Output of a DFT surrogate for materials that may not exist:

- Lu3InN (space group Pm-3m): ML-r2SCAN reflectance at the dip minimum 45.9 %